{"formula": "RbIrO4", "sg": "C2/c", "xc": "ML-r2SCAN", "hole mass [m_0]": 9.4}
{"formula": "Ga32O47Te", "sg": "C2", "case": "T/K = 300", "xc": "ML-r²SCAN+rVV10", "k_L (no isotope scattering) [W/m·K]": 7.2}